Properties predicted by machine learning for known or invented materials (not first-principles results).

compound	symmetry	system	method	remark	result
Zr3Cu5	P4/mmm	-	ML-r²SCAN	-	bulk modulus B 133 GPa
In2WN2	No. 194	-	ML-r²SCAN+rVV10	-	shear elastic modulus 61 GPa
cryolite-type Na3ScF6	-	hydrogen at an interstitial site, at the defect's most favorable μ limit	ML-r²SCAN with HSE06 band edges	further charges may be stable	defect formation energy at mid-gap 1.03 eV
MgCd2Te3	No. 9	-	ML-r²SCAN+rVV10, quasi-harmonic to first order	-	mean linear thermal expansion coefficient at 300 K from r2SCAN 4.8 10⁻⁶/K
CrNi9Al2	No. 123	-	ML-r²SCAN	-	ω_p 2.69 eV
V4Ag2Al3	C2/m	-	ML-r²SCAN	-	shear elastic modulus 58 GPa
Si73C16N11 glass (2.397 g/cm3)	-	-	ML-r²SCAN+rVV10	a learned potential made the glass	formation energy E_f 0.09 eV per atom
OsP2(101) with a SrHg(110) overlayer	-	-	ML-r²SCAN+rVV10 with HSE06 band edges	this method failed a lab check	Schottky barrier height for electrons 0.79 eV
ZrScSbH3	P6/mmm	-	ML-r²SCAN	-	formation energy from the elements -0.66 eV per atom
CrP7Si3BO16	No. 160	-	ML-r²SCAN	-	shear elastic modulus 21.6 GPa
C15H17ClCuN2O2	No. 2	-	ML-r²SCAN+rVV10	-	m_h 19.0 m_e
Ge7Te64S29 glass	-	-	ML-r²SCAN with HSE06's shift	a learned potential made the glass; this method failed a lab check	predicted Tauc gap energy E_T 0.65 eV
Sc	Im-3m	dilute Mg solute	ML-r²SCAN	-	solution energy relative to the elemental solute 0.04 eV
LiY2HO4	No. 156	-	ML-r²SCAN+rVV10	-	electron effective mass 1.04 m_e
AlGaAs (Al fraction 0.5)–AlP heterointerface, (001) orientation, at the in-plane lattice constant of InP	-	-	ML-HSE06 + SOC	this method failed a lab check	CBO (AlP relative to Al0.5Ga0.5As) -0.47 eV
AlTiSbO6	P212121	-	ML-r²SCAN+rVV10	-	formation energy from the elements -2.70 eV per atom
Ni10Ag5Ge3Sb3	No. 11	-	ML-r²SCAN	-	predicted electronic band gap 0.00 eV
Fm-3m NbN(100) on C2221 BaNb2O6(001)	-	-	ML-r²SCAN+rVV10 with HSE06 band edges	this method failed a lab check	Schottky barrier height for electrons 0.41 eV
P-4m2 AlInAs2(100) [zincblende (110)] on Fm-3m Na2Te(111)	-	-	ML-r²SCAN+rVV10 with HSE06 band edges	-	VBO (AlInAs2 relative to Na2Te) 0.24 eV
Ge3Te41S56 glass	-	-	ML-r²SCAN with HSE06's shift	a learned potential made the glass; this method failed a lab check	predicted Tauc gap energy E_T 0.85 eV
Ba4Mg2B3C9O15N9	R3	-	ML-DD-r²SCANH with spin-orbit coupling	-	predicted electronic band gap 7.60 eV
S3TaLa4	No. 47	-	ML-r²SCAN	-	predicted electronic band gap 0.00 eV
SrMgSi	No. 62	(001) surface	ML-GGA-PBEsol	-	specific surface energy 0.79 J/m2
AgH21C26N6O6	No. 3	-	ML-r²SCAN+rVV10	without LO-TO splitting	highest optical phonon frequency at Γ 3446 1/cm